Typical value at room temperature, ML-estimated Debye temperature θ_D of LaOPSe₂: 241 kelvins
Zr₆Al₄.₈₅V₇Mo₀.₁₅ is described by an ML-estimated second-order elastic constant C11 of 156 GPa.
Using MoNi? Its ML-estimated Debye temperature is 437 kelvins.
Meanwhile, the ML-estimated band gap of Cs2Mg3In4Se10 is 2.37 electron volts.